Q: What does ML-r2SCAN meta-GGA give for monoclinic NMnNi6 (Cc, #9)?
A: The 33 component of the elastic stiffness tensor in Voigt notation is 320 GPa.

Q: What does ML-r2SCAN meta-GGA give for ZrNb2Ru3 (P-3)?
A: The N(E_F) is 0.8 per eV per atom.

Q: What does ML-r2SCAN shifted to the HSE06 gap give for CsSb2F11 (P21/c)?
A: The estimated absorption onset energy minus bandgap is 0.32 eV.

Task: estimate the ML-r2SCAN meta-GGA result for ScCo2GeP (I4mm).
Answer: absorptive part ε_2 of the interband dielectric function averaged from 800 to 2500 nm 26